tetragonal Ti₁₅Mn₃Ga₂Pt₁₉ [#82] | ML-r2SCAN | intraband plasma frequency: 2.16 eV
rhombohedral Ti₂PtC [#166] | ML-r2SCAN | intraband plasma frequency: 4.48 eV
monoclinic Sc₃PtSn₃ [#12] | ML-r2SCAN | intraband plasma frequency: 2.45 eV
Sr4Al13 [C2/m] | ML-r2SCAN | intraband plasma frequency: 3.40 eV
monoclinic Ti₄RuSe₅ [#12] | ML-r2SCAN | intraband plasma frequency: 1.76 eV
orthorhombic TaMn₂Cu₃AgPd₆ [#25] | ML-r2SCAN | intraband plasma frequency: 3.18 eV
tetragonal ordered Ba₀.₂₅Sr₀.₇₅Zn [#123] | ML-r2SCAN | intraband plasma frequency: 4.26 eV
orthorhombic Mn₇Al₁₆Fe₈Co [#55] | ML-r2SCAN | intraband plasma frequency: 2.89 eV